Machine-learning estimates, not calculations

Tb2O2Te (101) on a CuCl (111)A substrate; ML-predicted r2SCAN+rVV10; ideal work of separation (W_sep): 0.77 J/m^2
SrZrN2 (10-14) on an AlF3 (11-20) substrate; ML-predicted r2SCAN+rVV10; ideal work of separation (W_sep): 0.69 J/m^2
CoGe (001) on a PtSe2 (0001) substrate; ML-predicted r2SCAN+rVV10; ideal work of separation (W_sep): 1.44 J/m^2
Cr3C (001) on an YSi (001) substrate; ML-predicted r2SCAN+rVV10; ideal work of separation (W_sep): 3.55 J/m^2
La2O2Se (01-11) on a cubic CdS (110) substrate; ML-predicted r2SCAN+rVV10; ideal work of separation (W_sep): 0.77 J/m^2
SrO (100) on a Sr2Si (001) substrate; ML-predicted r2SCAN+rVV10; ideal work of separation (W_sep): 0.61 J/m^2
MgBe2N2 (10-11) on a Tl2PtCl6 (111) substrate; ML-predicted r2SCAN+rVV10; ideal work of separation (W_sep): 0.67 J/m^2
Pd4S (100) on a Nb (110) substrate; ML-predicted r2SCAN+rVV10; ideal work of separation (W_sep): 4.49 J/m^2
PtCoO2 (01-12) on a Ni (110) substrate; ML-predicted r2SCAN+rVV10; ideal work of separation (W_sep): 2.81 J/m^2
Pd4S (100) on an Y3Ge4 (001) substrate; ML-predicted r2SCAN+rVV10; ideal work of separation (W_sep): 3.59 J/m^2
Ni3Si (111) on an Al5C3N (0001) substrate; ML-predicted r2SCAN+rVV10 (remark: this method failed a lab check: work of separation); ideal work of separation (W_sep): 1.85 J/m^2
Im-3m Nb(110) on P-3m1 Li2CeP2(0001); ML-predicted r2SCAN+rVV10 (remark: this method failed a lab check: work of separation); ideal work of separation (W_sep): 2.02 J/m^2
ZrRu (100) on a MgAl2Se4 (0001) substrate; ML-predicted r2SCAN+rVV10 (remark: this method failed a lab check: work of separation); ideal work of separation (W_sep): 1.48 J/m^2
Cr (110) on a LaMg2 (111) substrate; ML-predicted r2SCAN+rVV10; ideal work of separation (W_sep): 2.45 J/m^2
TiSi2 (010) [Cmcm] on a BaBr2 (001) substrate; ML-predicted r2SCAN+rVV10 (remark: this method failed a lab check: work of separation); ideal work of separation (W_sep): 0.69 J/m^2
1T'-MoTe2 (001) on a Hf3Si2 (110) substrate; ML-predicted r2SCAN+rVV10; ideal work of separation (W_sep): 2.17 J/m^2
GaN (10−10) covered by Ba (110); ML-predicted r2SCAN+rVV10 (remark: this method failed its lab check); separation work: 1.7 J/m^2
HfB12 (111) on a rhombohedral Ga2O3 (10-11) substrate; ML-predicted r2SCAN+rVV10 (remark: this method failed a lab check: work of separation); ideal work of separation (W_sep): 3.01 J/m^2
ZnO (0001)A on an YNiSb (110) substrate; ML-predicted r2SCAN+rVV10; ideal work of separation (W_sep): 2.43 J/m^2
WS2 (0001) on a NdBO3 (011) substrate; ML-predicted r2SCAN+rVV10; ideal work of separation (W_sep): 0.4 J/m^2
Pm-3m TmIn3(110) on I41md TaAs(001); ML-predicted r2SCAN+rVV10; ideal work of separation (W_sep): 2.88 J/m^2
P63/mmc Ti2InN(0001) on I-4 ZnAl2Se4(100); ML-predicted r2SCAN+rVV10 (remark: this method failed a lab check: work of separation); ideal work of separation (W_sep): 2.13 J/m^2
VB2 (10-12) on a ScSe (100) substrate; ML-predicted r2SCAN+rVV10; ideal work of separation (W_sep): 2.14 J/m^2
P42/mnm IrO2(101) on C2/m Ca3V2O8(100); ML-predicted r2SCAN+rVV10 (remark: this method failed a lab check: work of separation); ideal work of separation (W_sep): 1.07 J/m^2